Estimates for ideal, clean interfaces

* Na2S (111) [Fm-3m] covered by Tl2PtCl6 (111) [Fm-3m]: ML-predicted r²SCAN+rVV10 ideal work of separation (W_sep) 0.39 J m⁻²
* YOF (0001) [R-3m] covered by MnIr (112) [P4/mmm]: ML-predicted r²SCAN+rVV10 (remark: this method failed a lab check: work of separation) ideal work of separation (W_sep) 0.63 J m⁻²
* Im-3m W(111) on P4/nmm BiOI(001): ML-predicted r²SCAN+rVV10 (remark: this method failed a lab check: work of separation) ideal work of separation (W_sep) 0.86 J m⁻²
* CaMnO3 (010) [Pnma] covered by NbGa3 (001) [I4/mmm]: ML-predicted r²SCAN+rVV10 (remark: this method failed a lab check: work of separation) ideal work of separation (W_sep) 2.74 J m⁻²
* ZrOS (110) [P2_13] covered by Fe (110) [Im-3m]: ML-predicted r²SCAN+rVV10 (remark: this method failed a lab check: work of separation) ideal work of separation (W_sep) 1.98 J m⁻²
* Mg(0001) on SrMoO3(110) (cubic perovskite structure): ML-predicted r²SCAN+rVV10 (remark: this method has passed no lab check, and failed one on pairs that react) separation work 1.48 J m⁻²
* P3121 IrGe4(0001) on P63/mmc Re(0001): ML-predicted r²SCAN+rVV10 ideal work of separation (W_sep) 3.63 J m⁻²
* BaSrTi2O6 (100) [I4mm] [perovskite (110)] covered by Nb (110) [Im-3m]: ML-predicted r²SCAN+rVV10 (remark: this method failed a lab check: work of separation) ideal work of separation (W_sep) 2.15 J m⁻²
* MgPSe3 (0001) [R-3] covered by TaC (100) [Fm-3m]: ML-predicted r²SCAN+rVV10 (remark: this method failed a lab check: work of separation) ideal work of separation (W_sep) 0.65 J m⁻²
* Zn (0001)/SnO2 (101) stack: ML-predicted r²SCAN+rVV10 (remark: this method failed a lab check: a work of adhesion's change between two substrates) separation work 1.35 J m⁻²
* InOF (101) [Fddd] covered by BaNb4O6 (100) [P4/mmm]: ML-predicted r²SCAN+rVV10 (remark: this method failed a lab check: work of separation) ideal work of separation (W_sep) 2.3 J m⁻²
* Ag(001) on TiAl-ended Ti3AlC(001) (antiperovskite structure): ML-predicted r²SCAN+rVV10 (remark: this method has passed no lab check, and failed one on pairs that react) separation work 2.31 J m⁻²
* R-3m RbSmSe2(0001) on P-3m1 MgBr2(0001): ML-predicted r²SCAN+rVV10 ideal work of separation (W_sep) 0.21 J m⁻²
* Ru4Si3 (001) [Pnma] covered by MgB2 (0001) [P6/mmm]: ML-predicted r²SCAN+rVV10 ideal work of separation (W_sep) 4.38 J m⁻²
* Pb2OClF (010) [Cmme] covered by Sr3As4 (110) [Fdd2]: ML-predicted r²SCAN+rVV10 ideal work of separation (W_sep) 0.8 J m⁻²
* I4/mmm La2BiO2(101) on Pm-3m RuAl(111): ML-predicted r²SCAN+rVV10 ideal work of separation (W_sep) 2.67 J m⁻²